Machine-learning estimates, not calculations

Fm-3m Au(111) on P63/mmc Zn(0001) by ML-estimated r2SCAN+rVV10 => separation work 1.89 J/m^2
film of cubic strontium oxide (100) on cubic antiperovskite potassium auride oxide (100) by ML-estimated r2SCAN+rVV10 => separation work 0.36 J/m^2
film of orthorhombic copper monotelluride (001) on orthorhombic BaAg2(011) by ML-estimated r2SCAN+rVV10 => separation work 0.88 J/m^2
Cmcm BaZnOS(010) on C2/m Gd3BiO3(100) by ML-estimated r2SCAN+rVV10 => separation work 1.07 J/m^2
film of cubic PtAl(100) on orthorhombic K2PtS2(001) by ML-estimated r2SCAN+rVV10 (remark: this method failed a lab check: work of separation) => separation work 0.47 J/m^2
Pm-3m LuPd(111) on P63/mmc Co(10-10) by ML-estimated r2SCAN+rVV10 => separation work 3.38 J/m^2
film of fcc cobalt(100) on η′-Cu6Sn5(001) by ML-estimated r2SCAN+rVV10 => separation work 2.93 J/m^2
film of L21 Co2MnGe(100) on tetragonal AlInP2(001) [zincblende (100)] by ML-estimated r2SCAN+rVV10 (remark: this method failed a lab check: work of separation) => separation work 2.62 J/m^2
nickel(001)/Ga-terminated 211 MAX-type Ti2GaC(0001) by ML-estimated r2SCAN+rVV10 (remark: this method has passed no lab check, and failed one on pairs that react) => ideal work of separation (W_sep) 4.39 J/m^2
Ag(001) on LaAlO3(10−10) (rhombohedral perovskite structure) by ML-estimated r2SCAN+rVV10 (remark: this method failed a lab check: a work of adhesion's change between two substrates) => ideal work of separation (W_sep) 0.75 J/m^2
film of cubic iron(110) on cubic indium antimonide (110) by ML-estimated r2SCAN+rVV10 (remark: this method failed a lab check: work of separation) => separation work 2.02 J/m^2
P213 PdGa(111) on Fd-3m Bi2Ru2O7(111) by ML-estimated r2SCAN+rVV10 => separation work 1.85 J/m^2
film of tetragonal xenon difluoride (101) on tetragonal barium titanate (110) by ML-estimated r2SCAN+rVV10 => separation work 1.02 J/m^2
film of cubic YPt3(100) on orthorhombic aluminum tantalate (010) by ML-estimated r2SCAN+rVV10 (remark: this method failed a lab check: work of separation) => separation work 1.54 J/m^2
film of cubic lutetium monosulfide (100) on orthorhombic germanium monosulfide (100) by ML-estimated r2SCAN+rVV10 (remark: this method failed a lab check: work of separation) => separation work 0.86 J/m^2
film of hexagonal titanium monoselenide (10-10) on cubic zirconium nitride (100) by ML-estimated r2SCAN+rVV10 => separation work 0.93 J/m^2